Properties predicted by machine learning for known or invented materials (not simulated directly):

the Ge20H24N2O14Rb2(010) surface in C2, No. 5 (from the bulk band edges) was studied in ML-DFT-HSE06, where its E_vac − E_VBM equals 5.60 eV. the SiTeS(010) surface in Ima2, No. 46 (from the bulk band edges) was studied in ML-DFT-HSE06, where its E_vac − E_VBM equals 5.87 eV. the ordered Sb2Te0.75S2.25(130) surface in P-1, No. 2 (from the bulk band edges) was studied in ML-DFT-HSE06, where its E_vac − E_VBM equals 5.49 eV. the RaZn(ZrO3)2(10-14) surface in R-3, No. 148 (from the bulk band edges) was studied in ML-DFT-HSE06, where its E_vac − E_VBM equals 6.92 eV. Within ML-r2SCAN+U+rVV10, the (10-17) surface of ZnI2 (zinc iodide) in R-3m, No. 166 (from the bulk band edges) is found to have an E_vac − E_VBM of 6.44 eV. the K2Cu3(SeO3)4(20-1) surface in C2/m, No. 12 (from the bulk band edges) was studied in ML-DFT-r2SCAN, where its E_vac − E_VBM equals 5.43 eV. Within ML-DFT-HSE06, the (110) surface of TaMoO4 in I41md (from the bulk band edges) is found to have an E_vac − E_VBM of 5.94 eV. the FeW3S4(010) surface in P-1, No. 2 (from the bulk band edges) was studied in ML-DFT-HSE06, where its E_vac − E_VBM equals 5.23 eV. Within ML-DFT-r2SCAN, the La6Be2WO14(10-11) surface in R-3, No. 148 (from the bulk band edges) is found to have an E_vac − E_VBM of 5.89 eV. Within ML-DFT-r2SCAN, the (01-12) surface of Sr3(BO3)2 (strontium orthoborate) in R-3c, No. 167 (from the bulk band edges) is found to have an E_vac − E_VBM of 5.24 eV. Within ML-DFT-r2SCAN, the KNb13O33(112) surface in Pmmm, No. 47 (from the bulk band edges) is found to have an E_vac − E_VBM of 6.97 eV. the TlAlTeO6(100) surface in P4_2nm, No. 102 (from the bulk band edges) was studied in ML-DFT-r2SCAN, where its E_vac − E_VBM equals 8.18 eV. the FrIn(SO4)2(101) surface in C2/m, No. 12 (from the bulk band edges) was studied in ML-DFT-r2SCAN, where its E_vac − E_VBM equals 7.80 eV. the BeHg2Se3(100) surface in Imm2, No. 44 (from the bulk band edges) was studied in ML-DFT-HSE06, where its E_vac − E_VBM equals 5.78 eV. the CaY2BeO5(10-2) surface in P2_1/c, No. 14 (from the bulk band edges) was studied in ML-DFT-HSE06, where its E_vac − E_VBM equals 6.21 eV. Within ML-DFT-HSE06, the Sn2VO4(111) surface in Pbam, No. 55 (from the bulk band edges) is found to have an E_vac − E_VBM of 4.89 eV. the Ba2LuO3Br(113) surface in P4/nmm, No. 129 (from the bulk band edges) was studied in ML-DFT-r2SCAN, where its E_vac − E_VBM equals 4.11 eV. Within ML-r2SCAN+rVV10, the (101) surface of MgZn3S4 in I-42m (from the bulk band edges) is found to have an E_vac − E_VBM of 6.55 eV. Within ML-r2SCAN+rVV10, the ordered Ba2Sn0.5Si0.5S4(110) surface in Pmc2_1, No. 26 (from the bulk band edges) is found to have an E_vac − E_VBM of 5.70 eV. Within ML-r2SCAN+rVV10, the Cu3Ge8P9PtS3(100) surface in Cc, No. 9 (from the bulk band edges) is found to have an E_vac − E_VBM of 5.07 eV. the Sr4Mn4IrPt2O18(100) surface in I4/m, No. 87 (from the bulk band edges) was studied in ML-DFT-r2SCAN, where its E_vac − E_VBM equals 4.77 eV. The (111) surface of PbS (lead sulfide) in Fm-3m, No. 225 (from the bulk band edges) was studied in ML-r2SCAN+rVV10, where its E_vac − E_VBM equals 3.80 eV. Within ML-DFT-HSE06, the CoSnF7(10-11) surface in R-3, No. 148 (from the bulk band edges) is found to have an E_vac − E_VBM of 11.79 eV. The (010) surface of HgZnSe2 in Pmc21 (from the bulk band edges) was studied in ML-DFT-HSE06, where its E_vac − E_VBM equals 5.90 eV.